Approximate values: calculated results with some random noise added.

Modelling MgS0.75Te0.25/Hg0.6875Cd0.3125S on InP(001) with approximate HSE06+SOC, one finds that the VBO (MgS0.75Te0.25 relative to Hg0.6875Cd0.3125S) is about -0.30 eV.
Going by approximate HSE06+SOC, the VBO (In0.0625Ga0.9375As0.75Sb0.25 relative to GaAs) for the In0.0625Ga0.9375As0.75Sb0.25/GaAs heterojunction (substrate: GaAs(001)) should be about 0.50 eV.
For the In0.1875Al0.625Ga0.1875Sb/GaSb heterojunction (substrate: GaSb(001)), approximate HSE06+SOC gives the VBO (In0.1875Al0.625Ga0.1875Sb relative to GaSb) as -0.30 eV.
The approximate dielectric-dependent hybrid+SOC value of the VBO (LaScO3 relative to LaLu0.75Y0.25O3) for LaScO3/LaLu0.75Y0.25O3 on Ba0.5Pb0.5HfO3(001) is about 0.14 eV.
Within the approximate HSE06+SOC approximation, the VBO (Al0.75Ga0.25P relative to AlP) for Al0.75Ga0.25P/AlP on Al0.75Ga0.25P(001) takes the value about 0.2 eV.
Next is the InP/GaP1−xSbx (x = 0.6875) heterojunction (substrate: InP(001)), where approximate HSE06+SOC puts the VBO (InP relative to GaP0.3125Sb0.6875) at about -0.95 eV.
The VBO (GaSb relative to CdSe) that approximate HSE06+SOC assigns to the GaSb/CdSe heterojunction (substrate: CdSe(110)) is 1.61 eV.
Within approximate HSE06+SOC, the VBO (In0.375Al0.5Ga0.125As relative to AlAs0.3125Sb0.6875) for the In0.375Al0.5Ga0.125As/AlAs1−xSbx (x = 0.6875) heterojunction (substrate: InP(001)) comes to about -0.4 eV.
If you need the VBO (AlP relative to Al0.75Ga0.25P) for the AlP/AlxGa1−xP (x = 0.75) heterojunction (substrate: GaP(001)), approximate HSE06+SOC gives -0.2 eV.
For BaHf0.75Ti0.25O3/SrSnO3 on BaHf0.75Ti0.25O3(001), we find the approximate dielectric-dependent hybrid+SOC VBO (BaHf0.75Ti0.25O3 relative to SrSnO3) to be about 0.34 eV.
The approximate HSE06+SOC data give the VBO (In0.5Al0.375Ga0.125As0.4375Sb0.5625 relative to InAs) for the In0.5Al0.375Ga0.125As0.4375Sb0.5625/InAs heterojunction (substrate: GaSb(001)) as 0.2 eV.
For the VBO (AlN relative to Al0.1875Ga0.8125N) of the AlN/AlxGa1−xN (x = 0.1875) heterojunction (substrate: AlN(0001)) (remark: this method failed a lab check: barrier for holes), approximate HSE06+SOC yields -0.57 eV.
The approximate dielectric-dependent hybrid+SOC functional places the VBO (LaScO3 relative to KTa0.75Sb0.25O3) for LaScO3/KTa0.75Sb0.25O3 on SrHfO3(001) at about 0.08 eV.
With the approximate HSE06+SOC functional, the VBO (AlAs relative to Al0.625Ga0.375As) for the AlAs/AlxGa1−xAs (x = 0.625) heterojunction (substrate: GaAs(001)) works out to -0.43 eV.
In the case of the AlxGa1−xP (x = 0.9375)/GaAs1−xPx (x = 0.875) heterojunction (substrate: GaAs(001)), the VBO (Al0.9375Ga0.0625P relative to GaAs0.125P0.875) from approximate HSE06+SOC is -0.57 eV.
Applied to the InxAl1−xP (x = 0.0625)/GaAs1−xPx (x = 0.875) heterojunction (substrate: In0.0625Al0.9375P(001)), approximate HSE06+SOC gives the VBO (In0.0625Al0.9375P relative to GaAs0.125P0.875) as about -0.51 eV.
Note that the approximate HSE06+SOC VBO (GaAs0.875P0.125 relative to GaAs) for the GaAs1−xPx (x = 0.125)/GaAs heterojunction (substrate: GaAs0.875P0.125(001)) is about 0.04 eV.
